Estimates, from a fitted model

For each compound: ML-estimated Debye temperature [K]; ML-estimated total thermal conductivity [W/(m K)]
Li3GaP2 is 503, 6.1
P-6m2 Cs2Cr3As3 is 184, 2.77
Ba2Cu2GeI2O10 is 291, 1.54
PTl2PbSe4 is 127, 0.400
Ba0.92Ni4Se2.37Sn9.63 is 245, 15.1
Zr2.13Ni2In0.87 is 330, 14.4
LiHfZnTe3 is 179, 0.88
CuIr2Te3.9S0.1 is 160, 3.42
Pt0.2Si6.8Re3 is 517, 23.2
P-3m1 Pt0.9Te2Au0.1 is 198, 10.9
LaPt0.5Ti0.5Si is 277, 2.11
Na5Al16Au10 is 277, 23.8
PrSbS is 266, 11.5
magnesium metastannate is 565, 11.5
Pnma Lu0.14Sc0.86MnSi is 452, 4.21
Nd2Ir2S7 is 313, 3.53
Gd4ZrNb3 is 201, 10.7
CsTcO4 is 170, 1.55
In0.29Ga0.71As is 303, 9.5
Sr2EuSb2 is 197, 1.93
TbNi7.29Ga4.71 is 358, 16.1
MoRh2 is 456, 36.6
CaCo1.76Sb2Ru0.08 is 246, 11.4
AgEuGeSe4 is 173, 0.76